Estimated by a model fitted to DFT

compound	symmetry	system	functional	Fermi-level-dependent binding energy at the conduction band's bottom [eV]
HfO2	Pca21	nearest-neighbor pair of an O atom at an interstitial site and B at a Hf site	ML-estimated HSE06	0.08